* CNi2Ti2Y (space group P4/mmm, no. 123): ML-r²SCAN+rVV10 formation energy -0.49 eV/atom
* Co2FeGe (space group Fm-3m), Co and Fe on each other's sites, charge: 0: ML-r²SCAN energy to exchange two nearby atoms 0.86 eV
* In0.8125Ga0.1875As0.6875Sb0.3125/InAs0.1875P0.8125 on InAs(001): ML-HSE06 + spin-orbit coupling (remark: this method failed a lab check) electron barrier from the first layer into the second 0.24 eV
* non-crystalline Zr0.65Y0.24Si0.11O0.61N0.85: ML-r²SCAN+rVV10 (remark: a learned potential made the glass) Young's modulus 138 GPa
* Hf3MnSn4O12 (space group Pm): ML-r²SCANh static dielectric constant 21.5
* BBrO3Pb2 (space group P321, no. 150): ML-r²SCAN static dielectric constant 13.4
* Co (space group I-43m, no. 217), single manganese impurity atom: ML-r²SCAN heat of solution from its element 0.07 eV
* O25Sc10V4 (space group P4/nmm, no. 129): ML-r²SCAN+U electron effective mass 4.8 m_e
* CoN4NbSr3 (space group P-42m, no. 111): ML-r²SCAN plasma frequency 0.78 eV
* Ag2CuIn4S4Te4 (space group P-42m, no. 111): ML-r²SCAN+D4 estimated band gap 0.00 eV
* BiAs2O3F3 (space group Pbcm): ML-r²SCAN+rVV10 shear modulus 18.4 GPa
* Be2Sc2Se5 (space group P3_221, no. 154): ML-r²SCAN+rVV10 bulk modulus 62 GPa
* interface between MgY and Si(111), with Ba segregation: ML-r²SCAN interface energy -0.49 J/m²
* FeHfIr8VZn2 (space group I4/mmm, no. 139): ML-r²SCAN formation energy -0.46 eV/atom
* (100)-oriented Fe5Mn10Rh2Sn3 surface (space group I-4, no. 82): ML-r²SCAN surface energy 1.48 J/m2
* Y5CdB4 (space group R3m): ML-r²SCAN+rVV10 formation energy -0.44 eV/atom
* film of TiAl(101) on Zr-ended CaZrO3(010) (orthorhombic perovskite structure): ML-r²SCAN+rVV10 (remark: this method failed a lab check) work of separation 1.70 J/m²
* Au3S4 (space group P4/mmm, no. 123), neutral Va_S center, S-rich limit: ML-r²SCAN formation energy 0.76 eV
* cubic SnTe(100)/rhombohedral Al2O3(0001) interface: ML-r²SCAN+rVV10 with HSE06 band edges valence offset (film less substrate) 3.70 eV
* non-crystalline SiO2-TiO2-Y2O3 (molar ratio 89.2:8.2:2.6): an ML model of a learned potential density 2.32 g/cm³
* amorphous Si64Sc22La14 oxynitride with 24% N: ML-HSE (remark: a learned potential made the glass) estimated gap with tail states 4.50 eV
* amorphous Si81C11N8 at 2.215 g/cm³: ML-r²SCAN+rVV10 (remark: a learned potential made the glass) formation energy 0.18 eV/atom
* C2H5BrN6FeS (space group P2_1/c, no. 14): ML-r²SCAN+rVV10 electron effective mass 12.6 m_e
* Mn2TeSe (space group R3m), Te on Mn's site, in the growth that favours it most: ML-r²SCAN+rVV10 with HSE06 band edges (remark: further charges may be stable) formation energy with Fermi level in mid gap 1.79 eV
* Sr3LaMn3Rh2O14 (space group R32): ML-r²SCAN+U bulk modulus 140 GPa
* (010)-oriented Ca2CoO surface (space group Cmcm, no. 63): ML-r²SCAN work function 2.32 eV
* film of CuAu(101) on HfSi2(101) (C49 structure): ML-r²SCAN+rVV10 (remark: this method failed a lab check) work of separation 2.62 J/m²
* (011)-oriented Ag3O7P2 surface (space group Imma, no. 74): ML-r²SCAN surface energy 0.40 J/m2
* AsNa3S3 (space group P2_13, no. 198): ML-r²SCAN+rVV10 shear modulus 14.5 GPa
* non-crystalline Te51As19Se17Si13: ML-r²SCAN+D3 (remark: a learned potential made the glass) formation energy 0.00 eV/atom
* BiO4P (space group P2_1/c, no. 14): ML-G0W0 with spin-orbit coupling estimated band gap 5.65 eV
* tetragonal Ca4P2O(001)/SiO2(100) (I-42d) interface: ML-r²SCAN+rVV10 with HSE06 band edges valence offset (film less substrate) 4.78 eV